Within ML-r2SCAN with HSE06 band edges, a N atom occupying an O lattice site in TiNb3O6 (R-3, rhombohedral) (at the chemical potential limit most favorable to the defect) (remark: further charges may be stable) is found to have a formation energy with Fermi level in mid gap of 0.94 eV. Within ML-r2SCAN+rVV10, the AuAl2(111)/SnSe monolayer junction is found to have a unrelaxed work of separation of 1.16 J/m². Within ML-r2SCAN, from the Fermi surface, MoTi2Al (Fm-3m, cubic) is found to have a mean plasma frequency of 3.76 eV. AgNbO3/Sr0.5Pb0.5Sn0.25Ti0.75O3 on K0.5Ag0.5TaO3(001) was studied in an ML model of a dielectric-dependent hybrid + spin-orbit coupling (remark: this method failed a lab check), where its electron barrier from the first layer into the second equals 0.62 eV. Copper dissolved at low concentration in W was studied in ML-DFT-r2SCAN, where its heat of solution from its element equals 1.63 eV. YTiN2(001) (Pnma, orthorhombic) was studied in ML-DFT-r2SCAN, where its work function equals 3.50 eV. Rb4Li4NbO6 (P-1, triclinic) was studied in ML-r2SCAN+rVV10, where its hole mass equals 9.3 m_e. amorphous Al19.6Mg17.9Sc6.1O56.4 was studied in ML-DFT-r2SCAN (remark: a learned potential made the glass), where its formation energy equals -3.09 eV/atom. ScBO3 (C2/c, monoclinic) (temperature: 300) was studied in ML-DFT-r2SCAN, where its mean lattice thermal conductivity with one isotope of each element at 300 K by the Boltzmann equation in r2SCAN equals 11.6 W/(m K). Within ML-DFT-r2SCAN, KVF6 (R-3m, rhombohedral) is found to have an energy of formation of -3.12 eV per atom. MnInAlS4(101) (I-4, tetragonal) was studied in ML-DFT-r2SCAN, where its ionization potential equals 6.25 eV. PbCuCrS3 (P6_3cm, hexagonal) was studied in ML-r2SCAN+rVV10, where its shear modulus equals 33.7 GPa.